compound & space group & case & theory & surface energy per unit area [J/m2] \\
\hline
RbSb3S5 & P21/c & (11-1) surface & ML-r2SCAN+rVV10 & 0.3 \\